compound & symmetry & functional & result \\
\hline
Ti2Nb3B6 & Cmmm & ML-r2SCAN meta-GGA & rigidity modulus 221 GPa \\
C$_4$O$_4$Sn & I4$_1$/amd & ML-r2SCAN meta-GGA & electron effective mass m* 1.86 mₑ \\